Properties predicted by machine learning for known or invented materials:

With ML-DFT-r2SCAN, we obtain for BaAg<sub>5</sub>Pt<sub>6</sub> (space group Immm) a states at the Fermi level of 0.454 per eV per atom. With ML-DFT-r2SCAN, we obtain for TaZr<sub>2</sub>MoCo<sub>2</sub> (space group Fmm2) a states at the Fermi level of 0.82 per eV per atom. With ML-DFT-r2SCAN, we obtain for Ti<sub>3</sub>CuRu<sub>7</sub>Pt<sub>2</sub> (space group P4/mmm) a states at the Fermi level of 0.96 per eV per atom. With ML-DFT-r2SCAN, we obtain for Co<sub>9</sub>N<sub>8</sub> (space group Fm-3m) a states at the Fermi level of 0.410 per eV per atom. Calculations on Sc<sub>6</sub>ZrAs<sub>2</sub>O<sub>3</sub> (space group I4cm) with ML-DFT-r2SCAN yield a states at the Fermi level of 0.539 per eV per atom. With ML-DFT-r2SCAN, we obtain for Mg<sub>2</sub>Ir<sub>3</sub>AgSi<sub>4</sub> (space group Pmmm) a states at the Fermi level of 0.286 per eV per atom. Calculations on In3Si4Ir2Ru6 (space group C2/c) with ML-DFT-r2SCAN yield a states at the Fermi level of 0.536 per eV per atom. Calculations on MgNiIrIn (space group F-43m) with ML-DFT-r2SCAN yield a states at the Fermi level of 0.410 per eV per atom. Calculations on HfZrO (space group P3m1) with ML-DFT-r2SCAN yield a states at the Fermi level of 0.252 per eV per atom. With ML-DFT-r2SCAN, we obtain for Y2ZrN3 (space group Amm2) a states at the Fermi level of 0.182 per eV per atom. Calculations on Pr<sub>2</sub>MgSn<sub>2</sub> (space group P4/mbm) with ML-DFT-r2SCAN yield a states at the Fermi level of 0.354 per eV per atom. With ML-DFT-r2SCAN, we obtain for MgNiIn<sub>2</sub> (space group I-42m) a states at the Fermi level of 0.365 per eV per atom. With ML-DFT-r2SCAN, we obtain for LaSbAg2 (space group C2/c) a states at the Fermi level of 0.207 per eV per atom. Calculations on GeBi<sub>3</sub> (space group Pmmn) with ML-r2SCAN+rVV10 yield a states at the Fermi level of 0.407 per eV per atom. Calculations on U3In2S (space group I422) with ML-r2SCAN+rVV10 yield a states at the Fermi level of 0.90 per eV per atom. With ML-DFT-r2SCAN, we obtain for TaNb<sub>2</sub>Cu<sub>4</sub>SiNi<sub>16</sub> (space group I4/m) a states at the Fermi level of 0.570 per eV per atom. Calculations on Ag<sub>2</sub>SiTe<sub>4</sub> (space group I-42m) with ML-r2SCAN+rVV10 yield a states at the Fermi level of 0.695 per eV per atom. Calculations on Sr<sub>3</sub>YIn<sub>4</sub>Pd<sub>24</sub> (space group P4/mmm) with ML-DFT-r2SCAN yield a states at the Fermi level of 0.698 per eV per atom. With ML-DFT-r2SCAN, we obtain for Hf<sub>6</sub>ZrTi (space group P-6m2) a states at the Fermi level of 0.690 per eV per atom. Calculations on Sr<sub>2</sub>Mg<sub>12</sub>Ga<sub>7</sub> (space group P-6) with ML-DFT-r2SCAN yield a states at the Fermi level of 0.402 per eV per atom. With ML-DFT-r2SCAN, we obtain for La<sub>2</sub>Ti<sub>2</sub>MnCo<sub>3</sub> (space group C2) a states at the Fermi level of 0.74 per eV per atom. Calculations on GdFeNiCu (space group R3m) with ML-DFT-r2SCAN yield a states at the Fermi level of 0.586 per eV per atom. With ML-DFT-r2SCAN, we obtain for VPd<sub>5</sub>Ba<sub>2</sub> (space group I4/mmm) a states at the Fermi level of 0.487 per eV per atom. With ML-DFT-r2SCAN, we obtain for CoIr6Ga (space group P4/mmm) a states at the Fermi level of 0.77 per eV per atom.